We used a machine-learned model to estimate what the named method would give for every value below; these are not calculations or measurements. Some random noise has been added.

The value we adopt for the ML-predicted HSE06 capture energy (drop in energy on adding one neutral interstitial to the neutral cluster) of the Nb interstitial added to a complex of one vacancy and three Sn on adjoining lattice sites in diamond cubic elemental silicon is 1.9 eV.
When the H_Ge-Cu_Ge associate in diamond-cubic Ge is treated with ML-predicted HSE06, the binding energy (positive if they attract) (between neutral defects) is 0.98 eV.
This section concerns a single P2TeV defect in diamond-cubic Ge, whose total association energy (energy released when the vacancy and all dopants come together, all species neutral) in ML-predicted HSE06 is 5.4 eV.
The complex binding energy for neutral defects (positive = bound) that ML-predicted HSE06 assigns to the nickel-manganese pair (Ni$_{i}$–Mn$_{i}$) in α-Ge is 0.8 eV.
